triclinic Ca6Zn2InCu2Ag4 (P1) | ML-DFT (r2SCAN) | C66: 21.1 GPa